Surrogate-model predictions

formula	method	remark	ideal work of separation [J/m2]
Nb2AlC (0001)/PrHg (110) stack	estimated r2SCAN+rVV10	-	2.85
P63/mmc Sr(10-10) on Im-3m Li(100)	estimated r2SCAN+rVV10	-	0.72
NbSi2 (0001)/PbF2 (111) stack	estimated r2SCAN+rVV10	this method failed a lab check: work of separation	1.14
Co2FeAl (110)/CdO (100) stack	estimated r2SCAN+rVV10	this method failed a lab check: work of separation	1.75
CuPd (110)/NiSi2 (110)	estimated r2SCAN+rVV10	this method has passed no lab check, and failed one on pairs that react	3.66
P21/m Nb2Se3(10-1) on Fm-3m SrCl2(110)	estimated r2SCAN+rVV10	this method failed a lab check: work of separation	0.41
Pmmn Cu3Sn(001) on P42/mnm TiO2(100)	estimated r2SCAN+rVV10	this method failed a lab check: work of separation	0.43
Pr (0001)/MnTe (10-12) stack	estimated r2SCAN+rVV10	this method failed a lab check: work of separation	1.51
Ni3Sn4 (100)/NbAs (103) stack	estimated r2SCAN+rVV10	-	2.19
La2Zr2O7 (110)/CsH (110) stack	estimated r2SCAN+rVV10	-	0.61
Y2C (0001)/Fe3Si (111) stack	estimated r2SCAN+rVV10	-	2.78
P63/mmc Os(10-10) on Fm-3m PtSn2(110)	estimated r2SCAN+rVV10	-	3
hexagonal NbN (10-10)/Cs2S (101) stack	estimated r2SCAN+rVV10	this method failed a lab check: work of separation	0.56
PtGe2 (101)/Ti3Al (10-10) stack	estimated r2SCAN+rVV10	-	3.55
HoMg (100)/BeS (110) stack	estimated r2SCAN+rVV10	this method failed a lab check: work of separation	1.38
RuAl (110)/Zr-terminated SrZrO3 (101)	estimated r2SCAN+rVV10	this method failed a lab check: a work of adhesion's change between two substrates	1.53
K (110)/cubic GeTe (100) stack	estimated r2SCAN+rVV10	this method failed a lab check: work of separation	0.7
CuAl (11-2)/SrCN2 (11-20) stack	estimated r2SCAN+rVV10	this method failed a lab check: work of separation	1.08
SrMg2Bi2 (0001)/Y6WO12 (10-11) stack	estimated r2SCAN+rVV10	-	1.56
LuIr2 (110)/AlF3 (01-12) stack	estimated r2SCAN+rVV10	this method failed a lab check: work of separation	1
Zr2InN (10-10)/Mg (10-11) stack	estimated r2SCAN+rVV10	-	1.3
ZrTe5 (010)/BeTe (111)B stack	estimated r2SCAN+rVV10	this method failed a lab check: work of separation	0.21
Pd (100)/SnF4 (001) stack	estimated r2SCAN+rVV10	this method failed a lab check: work of separation	0.45
P4/nmm HfSiS(001) on Cmcm Zr3AlN(010)	estimated r2SCAN+rVV10	-	2.38
BaO2 (001)/WO3 (001) stack	estimated r2SCAN+rVV10	-	0.41
NiAl (110)/TaN-terminated ε-TaN-structured TaN (0001)	estimated r2SCAN+rVV10	this method has passed no lab check, and failed one on pairs that react	2.24
ScPt (110)/ZrS3 (001) stack	estimated r2SCAN+rVV10	this method failed a lab check: work of separation	1.52
P21/m Pt6Si5(001) on Fm-3m Co2FeSi(111)	estimated r2SCAN+rVV10	-	4.18
ThN (111)/TiB2 (10-12) stack	estimated r2SCAN+rVV10	-	3.37
Fd-3m LaRu2(110) on I4/mmm Rb2CaH4(001)	estimated r2SCAN+rVV10	this method failed a lab check: work of separation	1.14
Ni3Sn4 (20-1)/Mo (110) stack	estimated r2SCAN+rVV10	-	3.44
I4/mcm Ta2Ni(211) on I4/m Nb5Te4(100)	estimated r2SCAN+rVV10	-	1.94